crystal  space group  system  functional  remark  result
orthorhombic YCa3P3 (001) surface  Cmcm  from the bulk band edges  ML-r²SCAN  -  ionisation energy 3.32 eV
tetragonal Si21Ge3N32  P42/mbc  -  ML-r²SCAN  -  static dielectric constant 8.9
orthorhombic HfTa2  Pnma  -  ML-r²SCAN  -  room-temperature resistivity 61 uOhm cm
Hf4BN3  P63/mmc  (10-12) surface  ML-r²SCAN  -  surface energy σ 2.30 J/m2
orthorhombic Mo3Sc2O12  Pbcn  H in an interstitial position  ML-r2SCAN with HSE06 band edges  further charges may be stable  charge-state transition level (−1/0) referenced to the VBM 4.89 eV
monoclinic Sc2Se3  C2/m  Li in an interstitial position  ML-r2SCAN with HSE06 band edges  further charges may be stable  charge-state transition level (0/+1) referenced to the VBM 1.39 eV
CuInGeSe4  I-4  -  ML-r²SCAN  -  modulus of elasticity in shear 20.7 GPa
orthorhombic Au2SiS3  C222  -  ML-r2SCAN+rVV10  -  r2SCAN-BTE orientationally averaged lattice thermal conductivity at 300 K in the isotopically pure limit 2.88 W m-1 K-1